ML-r²SCAN gives amorphous Fe63B21Ta16 (remark: a learned potential made the glass) an energy of formation ΔEf of 0.01 eV per atom.